None of the values below was calculated or measured; each is a machine-learned estimate of what the named method would yield. Some random noise has been added.

The short answer is that the ML-r2SCAN+rVV10 relaxed work of separation (cost per unit area of detaching the film, with the impurity on the more favourable face) for TiO2-ended cubic perovskite-type BaTiO3(001) covered first with C at 1.6 atoms per nm² and then with Ir(001) (remark: this method failed a lab check: a work of adhesion's change between two substrates) is 1.8 J/m².
Within ML-r2SCAN, the relaxed work of separation (impurity left on the energetically preferred surface) for CrB-type TaB(101) covered first with 11.4 atoms of O per square nanometre and then with Au(001) (remark: not checked against measurements) comes to 0.0 J/m².
The ML-r2SCAN+rVV10 result for the work of separation of W(110) on B-ended CuAl2-type W2B(001) with O at a coverage of 1/4 ML between them (remark: this method has passed no lab check, and failed one on pairs that react) is 3.6 J/m2.
In ML-r2SCAN+rVV10, the relaxed interfacial work of separation associated with Au(111) in contact with HfO2(-111) (baddeleyite structure) across an interface containing 0.67 ML of S (remark: this method failed a lab check: a work of adhesion's change between two substrates) is 0.7 J/m².
The predicted work of adhesion (energy per area to part the interface into relaxed surfaces, leaving the impurity where the energy is lower) for a layer of Ag(111) on a substrate of Ta-ended TaN(0001) (ε-TaN structure) with H at 0.15 monolayer coverage sandwiched between them (remark: this method has passed no lab check, and failed one on pairs that react), using ML-r2SCAN+rVV10, is 3.09 J/m².
Result for Pd(111) in contact with CaO(110) (rock salt structure) across an interface containing 7.7 atoms/nm² of Ti (remark: this method failed a lab check: a work of adhesion's change between two substrates), ML-r2SCAN+rVV10 level, relaxed work of separation: 2.38 J/m².
Applied to a film of Rh(001) on spinel-type MgGa2O4(001) with 13.0 atoms of S per square nanometre at the interface (remark: not checked against measurements), ML-r2SCAN gives the work of separation (relaxed separated slabs minus the joined interface, per unit area, with the impurity on its preferred side) as about 0.07 J/m².
According to ML-r2SCAN, the relaxed adhesion energy (work per area to split the interface, minimized over which surface keeps the impurity) for Mg(0001) in contact with MoB2(10-14) (rhombohedral MoB2 structure) across an interface containing Ti impurities at 5.1e14 cm⁻² (remark: not checked against measurements) equals about 2.20 J/m2.
The ML-r2SCAN+rVV10 prediction for the relaxed film-substrate work of separation of the interface between Sb(0001) and Nb-ended aluminium diboride-type NbB2(0001) containing 9.2e14 atoms/cm² of N (remark: this method has passed no lab check, and failed one on pairs that react) is 0.67 J/m2.
When Cd(0001) in contact with Al-ended 211 MAX-type Ti2AlN(0001) across an interface containing C at a coverage of 1/4 ML (remark: this method has passed no lab check, and failed one on pairs that react) is treated with ML-r2SCAN+rVV10, the relaxed separation energy per unit area is 1.0 J/m².
According to ML-r2SCAN, the relaxed separation work for an interface holding a sheet density of 8.7e14 N atoms per cm² between Sn(100) and Mo-ended Mo2B(001) (CuAl2 structure) (remark: not checked against measurements) equals about 0.8 J/m2.
Entry for the interface between Pd(001) and Sr-ended SrHfO3(101) (orthorhombic perovskite structure) containing 1.1e15 F atoms per square centimetre (remark: this method failed a lab check: a work of adhesion's change between two substrates): ML-r2SCAN+rVV10 relaxed work of separation (impurity left on the energetically preferred surface) = 0.8 J/m².
Note on In(101)/rock salt-type ZrC(110) with Cl at 0.45 monolayer coverage between film and substrate (remark: this method has passed no lab check, and failed one on pairs that react): impurity-modified work of separation with ML-r2SCAN+rVV10 is 1.5 J/m2.
The interfacial work of separation obtained with ML-r2SCAN+rVV10 for the Bi(0001)/V-ended V2AlC(0001) (211 MAX structure) stack with 12.2 Cr atoms per square nanometre between the layers (remark: this method has passed no lab check, and failed one on pairs that react) is about 2.5 J/m².
ML-r2SCAN+rVV10 | the interface between Ga(010) and FeSi-type CoSi(001) containing O at a coverage of 1.25 ML (remark: this method has passed no lab check, and failed one on pairs that react) | relaxed work of separation | 1.8 J/m2
The work of separation after relaxation that ML-r2SCAN assigns to an overlayer of TiAl(101) on TaB(111) (CrB structure) with H at a dose of 1.2e15 cm^-2 at the buried interface (remark: not checked against measurements) is about 2.0 J/m².
With exchange and correlation described by ML-r2SCAN+rVV10, the work of separation (relaxed, with the impurity staying on whichever surface gives the lower energy) for a film of Pt(001) on WO3(010) (monoclinic tungsten trioxide structure) with 3.6 atoms/nm² of F at the interface (remark: this method failed a lab check: a work of adhesion's change between two substrates) is 1.0 J/m2.
What does ML-r2SCAN+rVV10 give for the relaxed separation work of TiAl(101)/anti-rutile-type Ti2N(101) with 1.1e15 Cr atoms per square centimetre between film and substrate (remark: this method has passed no lab check, and failed one on pairs that react)? 4.43 J/m2.
